Estimates from a network trained on simulations for known or invented materials.

[ML-r2SCAN] KLa3SiTe3 in I4132: shear elastic modulus = 24 GPa
[ML-r2SCAN] LiTa8W4N16 in P4/mmm: estimated band-gap energy = 0.0 eV
[ML-r2SCAN] Sc2GeO5 in Cmc21 (remark: without LO-TO splitting): top zone-centre optical mode = 814 cm-1
[ML-r2SCAN] Er12Cd2Pt27Rh9Au6 in P1: plasma frequency ωp = 2.4 eV